These calculated values have been blurred a little, so none is exact

approximate hybrid DFT (HSE06) run on monoclinic HfO2 (P21/c), Si on Hf's site next to W on Hf's site finished: E_bind ((Si_Hf-W_Hf)^+2 formed from Si_Hf^0 + W_Hf^+2, positive = bound) = 0.43 eV
approximate hybrid DFT (HSE06) run on 3C-SiC (F-43m), boron substitutional on silicon paired with a silicon vacancy (remark: B_Si–v_Si can rearrange into a lower defect; v_Si can rearrange into a lower defect) finished: E_bind ((B_Si-V_Si)^-2 formed from B_Si^-1 + V_Si^-1, positive = bound) = -0.15 eV
approximate hybrid DFT (HSE06) run on monoclinic ZrO2 (P21/c), Nb on Zr's site next to interstitial H finished: E_bind ((Nb_Zr-H_i)^0 formed from Nb_Zr^+1 + H_i^-1, positive = bound) = 0.88 eV
approximate hybrid DFT (HSE06) run on α-quartz SiO2 (P3221), Zr on Si's site next to a vacancy of Si (remark: Zr_Si–v_Si(-2) can rearrange into a lower defect; Zr_Si–v_Si(-2) may not be converged; Zr_Si–v_Si can rearrange into a lower defect) finished: (-2/-1) thermodynamic transition level above the valence band edge = 6.33 eV